Estimated by a model fitted to DFT

I4/m Ta4N5 (001)/I-42m Ag2BaGeS4 (001) junction by ML-r²SCAN+rVV10 (remark: this method failed a lab check: work of separation) => separation work 1.19 J m-2